Properties predicted by machine learning for possibly hypothetical materials (not first-principles results).

1. HfMnIn5 (P4/mmm): ML-r2SCAN G 26 GPa
2. orthorhombic NiGd2BaO5 (Immm): ML-r²SCAN+U (remark: without LO-TO splitting) highest phonon wavenumber at q = 0 (without LO–TO splitting) 727 cm⁻¹
3. triclinic S10H6F3NaN6 (P-1): ML-r²SCAN+rVV10 hole effective mass m_h* 8 m_0
4. half-Heusler IrTaGe: ML-r2SCAN (remark: without LO-TO splitting) highest phonon wavenumber at q = 0 (without LO–TO splitting) 211 cm⁻¹
5. orthorhombic Rh7PtIr4Ta12 (Cmcm), (110) surface: ML-RPBE RPBE-calculated hydrogen adsorption energy ΔE_H* -0.7 eV
6. hexagonal AlZnCr4C2 (P-6m2): ML-r2SCAN G 114 GPa
7. Ga2SnTe4 (I-4): ML-HSE06 estimated energy band gap 0.7 eV
8. InSb(110) [F-43m]/Na3OCl(100) [Pm-3m] stack: ML-r²SCAN+rVV10 with HSE06 band edges valence band lineup (InSb measured from Na3OCl) 2.4 eV
9. Pd(001) on LiTaO3(10−10) (lithium niobate structure): ML-r²SCAN+rVV10 with HSE06 band edges n-type SBH 2.1 eV
10. TlSr2ScV2O10 (P-1): ML-r2SCAN r2SCAN electronic dielectric constant 4.1
11. ScCo4Ru (F-43m): ML-r2SCAN ΔH_f -0.1 eV atom⁻¹
12. MoN/6H-SiC(0001) interface: ML-r2SCAN interface energy per unit area -2.7 J m-2
13. rhombohedral PtCaO3 (R-3): ML-r2SCAN static dielectric constant 11
14. CsHo2Ag3Te5 (Cmcm): ML-r²SCAN+rVV10 hole effective mass m_h* 0.4 m_0
15. rhombohedral Pt2Te3 (R-3m), (0001) surface: ML-r²SCAN+D4 surface energy per unit area 0.2 J m-2
16. monoclinic NbMnSe5 (P21/m): ML-r²SCAN+rVV10 G 20 GPa
17. Ba(OH)2·H2O (Pmc21): ML-r²SCAN and r²SCAN+rVV10 static dielectric constant 8
18. P6/mmm CoSn(0001) on Pm-3n Nb3Te(111): ML-r²SCAN+rVV10 (remark: this method failed a lab check) W_sep 3.9 J m-2
19. Sn3Al/a-Al2O3 gate stack, with 7 interfacial O atoms per nm²: ML-r2SCAN (remark: a learned potential made the glass) rigid work of separation 2.8 J m-2
20. orthorhombic NbCa2Ba2P5 (Pmc21): ML-r2SCAN ΔH_f -1.1 eV atom⁻¹
21. triclinic RhCrLi4O6 (P1), neutral oxygen vacancy defect (Vac_O), O-rich limit: ML-r²SCAN+U ΔE_f 2.6 eV
22. tetragonal Nb2Ta3Rb5O15 (P4mm), oxygen vacancy migration, ion charge: -2, path: the easiest: ML-HSE06 on a learned potential's paths migration barrier E_m 0.8 eV
23. tetragonal YLa4S4 (I4/m): ML-r²SCAN+rVV10 plasma frequency 3.1 eV
24. Zr(0001) [P63/mmc]/CaSnO3(0001) [R-3] Schottky contact: ML-r²SCAN+rVV10 with HSE06 band edges (remark: this method failed a lab check) n-type SBH -0.1 eV